Surrogate-model predictions

## zircon-type HfSiO4(100) grown on rhombohedral GeTe(11-20)
estimated r2SCAN+rVV10 results
interfacial work of separation: 0.66 J/m²

## P63/m Nb3Se4(10-10) on P4/mmm MnIr(110)
estimated r2SCAN+rVV10 results
interfacial work of separation: 2.1 J/m²

## cubic CoSi(110) grown on orthorhombic SnS(100)
estimated r2SCAN+rVV10 results
remark: this method failed a lab check: work of separation
interfacial work of separation: 0.77 J/m²

## bcc Mo(100) grown on stannite Cu2CdGeTe4(110)
estimated r2SCAN+rVV10 results
remark: this method failed a lab check: work of separation
interfacial work of separation: 3.12 J/m²

## tetragonal VNi3(101) grown on orthorhombic LaScO3(111)
estimated r2SCAN+rVV10 results
remark: this method failed a lab check: work of separation
interfacial work of separation: 2.39 J/m²

## R-3c LaCuO3(10-14) on P4/mmm CoPt(001)
estimated r2SCAN+rVV10 results
interfacial work of separation: 3.31 J/m²

## I4/mmm TiGa3(001) on Fd-3m LaNi2(100)
estimated r2SCAN+rVV10 results
interfacial work of separation: 3.07 J/m²

## orthorhombic Mo2C(010) grown on tetragonal MnPd(110)
estimated r2SCAN+rVV10 results
interfacial work of separation: 3.44 J/m²

## tetragonal Nb3Si2(111) grown on tetragonal MoO2(101)
estimated r2SCAN+rVV10 results
interfacial work of separation: 3.45 J/m²

## γ′-Cu3Al(021) grown on chalcopyrite MgGeP2(110)
estimated r2SCAN+rVV10 results
remark: this method failed a lab check: work of separation
interfacial work of separation: 1.81 J/m²

## tetragonal MoSi2(001) grown on hexagonal Hf(0001)
estimated r2SCAN+rVV10 results
interfacial work of separation: 4.44 J/m²

## I4/mmm HfH2(112) on P-3m1 Co2AlSi2(0001)
estimated r2SCAN+rVV10 results
interfacial work of separation: 2.63 J/m²

## tetragonal Mo5Si3(110) grown on cubic V3Si(110)
estimated r2SCAN+rVV10 results
interfacial work of separation: 5.58 J/m²

## cubic SrHg(100) grown on orthorhombic LaScO3(001)
estimated r2SCAN+rVV10 results
remark: this method failed a lab check: work of separation
interfacial work of separation: 0.99 J/m²

## Co(0001)/SiO2(001) (α-cristobalite type)
estimated r2SCAN+rVV10 results
remark: this method failed a lab check: a work of adhesion's change between two substrates
interfacial work of separation: 2.03 J/m²

## Im-3m Na(110) on P-3m1 Ba5Ta4O15(0001)
estimated r2SCAN+rVV10 results
remark: this method failed a lab check: work of separation
interfacial work of separation: 0.77 J/m²

## cubic MgAu(110) grown on cubic HoTl(111)
estimated r2SCAN+rVV10 results
interfacial work of separation: 1.73 J/m²

## hexagonal Hf(10-11) grown on tetragonal BiOI(001)
estimated r2SCAN+rVV10 results
remark: this method failed a lab check: work of separation
interfacial work of separation: 0.87 J/m²

## Pm-3m TmMg(110) on F-43m AlSb(110)
estimated r2SCAN+rVV10 results
remark: this method failed a lab check: work of separation
interfacial work of separation: 1.82 J/m²

## B2 ErMg(111) grown on hexagonal SrPd5(10-10)
estimated r2SCAN+rVV10 results
interfacial work of separation: 4.15 J/m²

## hcp Lu(0001) grown on hexagonal Ti(10-10)
estimated r2SCAN+rVV10 results
interfacial work of separation: 3.45 J/m²

## Ir(001) on BaO-ended BaSnO3(001) (cubic perovskite structure)
estimated r2SCAN+rVV10 results
remark: this method failed a lab check: a work of adhesion's change between two substrates
interfacial work of separation: 1.02 J/m²

## cubic MgAg(110) grown on D03 LaMg3(111)
estimated r2SCAN+rVV10 results
interfacial work of separation: 1.81 J/m²

## hexagonal Ti2AlC(0001) grown on tetragonal CoPt(001)
estimated r2SCAN+rVV10 results
interfacial work of separation: 5.44 J/m²

## orthorhombic Li2PdO2(011) grown on rhombohedral RbTmO2(0001)
estimated r2SCAN+rVV10 results
interfacial work of separation: 0.39 J/m²

## CsCl-type SmRh(111) grown on orthorhombic BaCu2Se2(101)
estimated r2SCAN+rVV10 results
remark: this method failed a lab check: work of separation
interfacial work of separation: 2.15 J/m²

## I41/amd Sn(101) on C2/m In2Ge2O7(010)
estimated r2SCAN+rVV10 results
remark: this method failed a lab check: work of separation
interfacial work of separation: 1.3 J/m²

## hexagonal Ni3N(11-21) grown on orthorhombic RuB2(100)
estimated r2SCAN+rVV10 results
interfacial work of separation: 4.09 J/m²

## P63/mmc Hf(0001) on R-3m Ca2AsI(10-14)
estimated r2SCAN+rVV10 results
remark: this method failed a lab check: work of separation
interfacial work of separation: 1.23 J/m²

## cubic ZrO2(110) grown on scheelite-type CaZnF4(001)
estimated r2SCAN+rVV10 results
interfacial work of separation: 1.26 J/m²

## Pm-3m MgAg(100) on P6/mmm LaZn5(11-21)
estimated r2SCAN+rVV10 results
interfacial work of separation: 2.04 J/m²

## cubic Fe(111) grown on hexagonal Hf5Ge3(0001)
estimated r2SCAN+rVV10 results
interfacial work of separation: 4 J/m²